Calculated results with some random noise added

Q: What does approximate HSE06 give for the (Y_{Hf}–Y_{Hf}) defect complex in m-hafnium(IV) oxide?
A: The binding energy (positive if they attract) (Y_Hf(0) + Y_Hf(0) → Y_Hf–Y_Hf(0)) is 0.41 eV.